Q: What does ML-DFT-HSE06 give for N substituting for O in O₁₄P₅Y (space group C2/c, no. 15) (remark: further charges may be stable)?
A: The acceptor level (0/1-) above Ev is 2.04 eV.

Task: estimate the ML-DFT-r2SCAN result for Fe substituting for Sn in SnO₂ (tin oxide) (space group P-1, no. 2) (remark: further charges may be stable).
Answer: acceptor level (0/1-) above Ev 1.91 eV

Q: What does ML-DFT-HSE06 give for C substituting for O in y-O₇Si₂Y₂ (remark: further charges may be stable)?
A: The acceptor level (0/1-) above Ev is 3.58 eV.

Task: estimate the ML-DFT-HSE06 result for Mn substituting for Zr in Sr₆ZrO₈ (strontium zirconium oxide) (space group Fm-3m, no. 225) (remark: further charges may be stable).
Answer: acceptor level (0/1-) above Ev 2.64 eV

Task: estimate the ML-r²SCAN with HSE06 band edges result for Ga vacancy in TlGaGeS3 (space group P21/m) (remark: further charges may be stable).
Answer: acceptor level (0/1-) above Ev 0.00 eV

Task: estimate the ML-DFT-HSE06 result for Nb substituting for Zr in GeO₄Zr (space group Cmmm, no. 65) (remark: further charges may be stable).
Answer: acceptor level (0/1-) above Ev 3.90 eV

Task: estimate the ML-r²SCAN+rVV10 with HSE06 band edges result for Li substituting for Hg in HgIn₄P₄S (space group R3m, no. 160) (remark: further charges may be stable).
Answer: acceptor level (0/1-) above Ev 0.02 eV

Q: What does ML-r²SCAN+rVV10 with HSE06 band edges give for Ni substituting for Sc in Rb-Sc-Bi compound Rb₃ScBi₂ (space group Ibam, no. 72) (remark: further charges may be stable)?
A: The acceptor level (0/1-) above Ev is 0.49 eV.

Task: estimate the ML-r²SCAN+rVV10 with HSE06 band edges result for Al on In's site in Ag2In2Te3S (space group C2) (remark: further charges may be stable).
Answer: acceptor level (0/1-) above Ev 1.43 eV

Task: estimate the ML-r²SCAN+rVV10 with HSE06 band edges result for Ge substituting for Sb in Mg₃Ga₃Sb₅ (magnesium gallium antimonide) (space group F-43m, no. 216) (remark: further charges may be stable).
Answer: acceptor level (0/1-) above Ev 0.01 eV

Task: estimate the ML-DFT-HSE06 result for Mn substituting for Ta in alumotantite (AlO₄Ta) (remark: further charges may be stable).
Answer: acceptor level (0/1-) above Ev 0.63 eV

Task: estimate the ML-r²SCAN with HSE06 band edges result for a S-on-Hg antisite in MgHg₂S₃ (magnesium mercury sulfide) (space group Imm2, no. 44) (remark: further charges may be stable).
Answer: acceptor level (0/1-) above Ev 1.39 eV

Task: estimate the ML-DFT-HSE06 result for Se substituting for Sb in chalcopyrite GaSb₀.₅As₀.₅ (remark: further charges may be stable).
Answer: acceptor level (0/1-) above Ev 1.23 eV

Q: What does ML-r²SCAN+rVV10 with HSE06 band edges give for a Mg monovacancy in AgMgInTe₃ (silver magnesium indium telluride) (space group Cm, no. 8) (remark: further charges may be stable)?
A: The acceptor level (0/1-) above Ev is 0.15 eV.

Task: estimate the ML-r²SCAN with HSE06 band edges result for O substituting for F in AgBi₄F₁₃ (silver bismuth fluoride) (space group I-4, no. 82) (remark: further charges may be stable).
Answer: acceptor level (0/1-) above Ev 1.58 eV

Task: estimate the ML-r²SCAN with HSE06 band edges result for Li substituting for Zn in ordered ZnTe₀.₁₂₅Se₀.₈₇₅ (space group F-43m, no. 216) (remark: further charges may be stable).
Answer: acceptor level (0/1-) above Ev 0.12 eV

Q: What does ML-DD-RSH-CAM give for a Zr interstitial in BaZrO₃ (barium zirconium oxide) (space group R-3c, no. 167) (remark: further charges may be stable)?
A: The acceptor level (0/1-) above Ev is 5.21 eV.

Task: estimate the ML-DFT-HSE06 result for Sb substituting for O in O₅S₂Tb₂Ti₂ (space group I4/mmm, no. 139) (remark: further charges may be stable; 4f levels left out).
Answer: acceptor level (0/1-) above Ev 1.19 eV

Task: estimate the ML-DFT-HSE06 result for Al on Ga's site in GaN (space group P63mc) (remark: further charges may be stable).
Answer: acceptor level (0/1-) above Ev 3.89 eV

Q: What does ML-r²SCAN+rVV10 with HSE06 band edges give for a H interstitial defect in I₆O₆SSeTl₄ (space group P-1, no. 2) (remark: further charges may be stable)?
A: The acceptor level (0/1-) above Ev is 1.25 eV.

Q: What does ML-DFT-HSE06 give for Si substituting for P in AsPSnZn (space group Cc, no. 9) (remark: further charges may be stable)?
A: The acceptor level (0/1-) above Ev is 0.08 eV.

Task: estimate the ML-r²SCAN with HSE06 band edges result for As substituting for S in BiIrS (bismuth iridium sulfide) (space group P2₁3, no. 198) (remark: further charges may be stable).
Answer: acceptor level (0/1-) above Ev 0.00 eV

Task: estimate the ML-DFT-HSE06 result for Cu on Zn's site in CuZnVO4 (space group Cmcm) (remark: further charges may be stable).
Answer: acceptor level (0/1-) above Ev 1.25 eV

Task: estimate the ML-DFT-HSE06 result for Li substituting for Mg in AsMg₃Sb (space group Pm, no. 6) (remark: further charges may be stable).
Answer: acceptor level (0/1-) above Ev 0.01 eV